These calculated values have been blurred a little, so none is exact

1. aluminum(III) oxide in R-3c, interstitial carbon (C_i) diffusion, corundum, charge state +4: approximate DFT-HSE06 (remark: r2SCAN's barrier changed by +0.65 eV from the smaller supercell to the larger, so it may not be converged in the cell's size) three-dimensional migration energy 3.75 eV
2. strontium titanium trioxide in I4/mcm, interstitial zirconium (Zr_i) diffusion, tetragonal, charge state +4: approximate DFT-HSE06 three-dimensional migration energy 3.37 eV
3. lithium metatantalate in R3c, interstitial carbon (C_i) diffusion, rhombohedral, charge state +4: approximate DFT-r2SCAN (remark: In r2SCAN a form with the displaced host atom further from the guest, or the host further rearranged, lies up to 0.2 eV below the lowest compact form) three-dimensional migration energy 1.71 eV
4. carborundum in F-43m, diffusion of silicon-site phosphorus via silicon vacancies, 3C, charge state 0, unpaired electrons: 1: approximate DFT-HSE06 three-dimensional migration energy 5.04 eV
5. germanium(IV) oxide in P4_2/mnm, interstitial magnesium (Mg_i) diffusion, rutile, charge state +2: approximate DFT-r2SCAN E_mig along [0 0 1] 0.38 eV
6. CaF2 in Fm-3m, Na migration by the interstitial mechanism, fluorite-type, charge +1: approximate DFT-r2SCAN three-dimensional migration energy 2.66 eV